{"formula": "HfGa2Co4Sb3", "sg": "R3m", "xc": "ML-r2SCAN", "density [g/cm³]": 9.1}
{"formula": "Y2OsO6", "sg": "P212121", "xc": "ML-r2SCAN", "lead of parallel spins over the best other order [meV per magnetic atom]": -3}